compound; theory; interface energy [J/m²]
Ni2Ge/4H-SiC(0001); ML-DFT-r2SCAN; 1.5
YSb on BeTe(001); ML-DFT-r2SCAN; 0.0
CaAu5/GaSb(001); ML-DFT-r2SCAN; 0.1
WSi2 on AlGaAs2(001); ML-DFT-r2SCAN; 2.1
Pd3P/O-terminated diamond(001); ML-DFT-r2SCAN; -0.6
PtGe2/AlSb(110); ML-DFT-r2SCAN; 0.3
Er3Si5/H-terminated diamond(110); ML-DFT-r2SCAN; 0.3
ZrGe2 on BP(001); ML-DFT-r2SCAN; 0.9
Rh2P on c-BN(110); ML-DFT-r2SCAN; 3.9
Er5Si3 on Si(001), with segregated S; ML-DFT-r2SCAN; 0.0
Na/AlN(10-10); ML-DFT-r2SCAN; 1.9
VPd3/AlGaAs2(110); ML-DFT-r2SCAN; 0.2
NiAs2/3C-SiC(001); ML-DFT-r2SCAN; 1.6
ScSn2/4H-SiC(000-1); ML-DFT-r2SCAN; 1.2
BeCu/BP(001); ML-DFT-r2SCAN; 1.5
Ta3Au on InP(110); ML-DFT-r2SCAN; 0.5
V3Si/O-terminated diamond(111); ML-DFT-r2SCAN; -4.6
Zr3Cu4Si2/SiGe(110); ML-DFT-r2SCAN; 0.6
NbRh/AlGaSb2(001); ML-DFT-r2SCAN; 0.3
Zr2Ga on ZnO(000-1); ML-DFT-r2SCAN; -5.2
AgZn/Ga2AsSb(001); ML-DFT-r2SCAN; 0.6
TaNi2Ga/Si(001); ML-DFT-r2SCAN; 0.5
Sr5Si3 on BeTe(001); ML-DFT-r2SCAN; -1.1
YC2/InAlAs2(110); ML-DFT-r2SCAN; -0.1
NiSb/CdTe(001); ML-DFT-r2SCAN; 0.8
VRh3/3C-SiC(110); ML-DFT-r2SCAN; 1.7
NiAl on CdTe(110); ML-DFT-r2SCAN; 1.3
FeSn/AlN(0001); ML-DFT-r2SCAN; 2.4
HfRh/Si(111), with interfacial Li; ML-DFT-r2SCAN; -0.2
HfSn/ZnO(0001); ML-DFT-r2SCAN; -3.2
MgAu on diamond(110); ML-DFT-r2SCAN; 4.4
Au3Cu on AlAs(110); ML-DFT-r2SCAN; 0.6